Properties predicted by machine learning for possibly hypothetical materials (not first-principles results)

Compound & Space group & System & Theory & Remark & E(−/0) - E_VBM [eV] \\
\hline
scheelite-type calcium selenate & - & H_i & ML-r2SCAN with HSE06 band edges & further charges may be stable & 3.32 \\
Hg2Ge2AsP3 & C2 & Ag_Hg & ML-HSE06 hybrid DFT & further charges may be stable & 0.00 \\